Surrogate-model predictions

HZO [Pc], aluminum–hafnium complex (AlZr–HfO), alloy in an ordered configuration by ML-HSE06 (remark: shallow levels aren't counted) → charge-state transition level (+/0) referenced to the VBM 4.07 eV
monoclinic zirconia, barium–carbon complex (BaZr–CO) by ML-estimated HSE06 (remark: shallow levels aren't counted) → charge-state transition level (-/2-) referenced to the VBM 3.43 eV
wurtzite GaN [P63mc], Ge on Ga's site next to W on Ga's site by estimated HSE06 (remark: shallow levels aren't counted) → charge-state transition level (+/0) referenced to the VBM 3.18 eV
beta-Ga2O3 [C2/m], Sb on Ga's site next to Ta on Ga's site by estimated HSE06 (remark: shallow levels aren't counted) → charge-state transition level (+/0) referenced to the VBM 3.86 eV
4H-SiC [P63mc], vacancy of C next to interstitial Cu by surrogate HSE06 (remark: shallow levels aren't counted) → charge-state transition level (3+/2+) referenced to the VBM 0.69 eV
m-hafnium oxide, manganese–scandium complex (MnHf–ScHf) by ML-HSE06 (remark: shallow levels aren't counted) → charge-state transition level (2+/+) referenced to the VBM 0.23 eV
alpha-Al2O3 [R-3c], Be on Al's site next to Ti on Al's site by surrogate HSE06 (remark: shallow levels aren't counted) → charge-state transition level (-/2-) referenced to the VBM 6.82 eV
alpha-quartz SiO2 [P3221], C on O's site next to Si on O's site by ML-predicted HSE06 (remark: shallow levels aren't counted) → charge-state transition level (2+/+) referenced to the VBM 2.43 eV